Surrogate-model predictions

ML-predicted r2SCAN+rVV10 predicts that a R-3 NiTiO3 (0001)/P63/mmc Li3P (10-10) junction has a work of separation per unit area of 1.7 J/m^2.
ML-predicted r2SCAN+rVV10 predicts that a P42/nmc HfO2 (100)/Pna21 ZnSiN2 (010) junction has a work of separation per unit area of 1.8 J/m^2.
ML-predicted r2SCAN+rVV10 predicts that a P4/mbm Mo3B2 (110)/F-43m BP (111)B junction (remark: this method failed a lab check: work of separation) has a work of separation per unit area of 3.2 J/m^2.
ML-predicted r2SCAN+rVV10 predicts that a Pm-3m LaPb3 (110)/Pbam Ti9Se2 (100) junction has a work of separation per unit area of 2.5 J/m^2.
ML-predicted r2SCAN+rVV10 predicts that a P4/mmm TiAlN2 (001) [rock salt (100)]/Fd-3m MgCu2 (110) junction has a work of separation per unit area of 2.3 J/m^2.
ML-predicted r2SCAN+rVV10 gives a P212121 BaSiO3 (001)/R-3m B6O (0001) junction a work of separation per unit area of 1.4 J/m^2.
ML-predicted r2SCAN+rVV10 gives a Pm-3m ZrRh3 (111)/I41/amd YSi2 (001) junction a work of separation per unit area of 3.9 J/m^2.
ML-predicted r2SCAN+rVV10 predicts that P-3m1 Sb2Te(0001) on R-3m Ca2AsI(0001) (remark: this method failed a lab check: work of separation) has a work of separation per unit area of 0.2 J/m^2.
ML-predicted r2SCAN+rVV10 predicts that C2/m NbAs2(10-1) on Fm-3m Ag(111) has a work of separation per unit area of 1.5 J/m^2.
ML-predicted r2SCAN+rVV10 gives a R-3 Mo3Te4 (01-12)/Fm-3m YN (100) junction (remark: this method failed a lab check: work of separation) a work of separation per unit area of 0.6 J/m^2.
ML-predicted r2SCAN+rVV10 gives the TiN (001)/Al2O3 (01−12) (corundum type) interface (remark: this method failed a lab check: a work of adhesion's change between two substrates) an interface separation energy of 1.2 J/m^2.
ML-predicted r2SCAN+rVV10 gives a R-3m Sb (0001)/P63/mmc V2AlC (0001) junction a work of separation per unit area of 2.1 J/m^2.
ML-predicted r2SCAN+rVV10 predicts that a P-31c Ti6O (0001)/P-3m1 Tm2O2S (0001) junction (remark: this method failed a lab check: work of separation) has a work of separation per unit area of 2.9 J/m^2.
ML-predicted r2SCAN+rVV10 predicts that P42/mnm IrO2(110) on Pca21 ZrO2(100) (remark: this method failed a lab check: work of separation) has a work of separation per unit area of 1.8 J/m^2.
ML-predicted r2SCAN+rVV10 gives P21/m MoTe2(001) on P63/mmc Co(10-11) a work of separation per unit area of 1.4 J/m^2.
ML-predicted r2SCAN+rVV10 predicts that a P63/mmc Sm (0001)/F-43m InSb (110) junction (remark: this method failed a lab check: work of separation) has a work of separation per unit area of 1.8 J/m^2.